Machine-learning estimates, not calculations

estimated r2SCAN+rVV10 predicts that the VTc (111)/SrPd2 (111) interface has a work of separation of 2.53 J m-2.

estimated r2SCAN+rVV10 gives the Mo2GaC (10-12)/Th (111) interface a work of separation of 3.45 J m-2.